Surrogate-model predictions

Calculations on Na₂S(111) with a MnPS₃(001) overlayer with ML-r2SCAN+rVV10 yield a work of separation of 0.3 J/m².
With ML-r2SCAN+rVV10, we obtain for BP(110) with a CsICl₂(101̄1) overlayer a work of separation of 0.9 J/m².
With ML-r2SCAN+rVV10, we obtain for R3m MoS2(0001) on P4/nmm ThOS(001) a work of separation of 0.3 J/m².
Calculations on Ge(110) with a Zr₃Si(110) overlayer with ML-r2SCAN+rVV10 (remark: this method failed a lab check: work of separation) yield a work of separation of 3.4 J/m².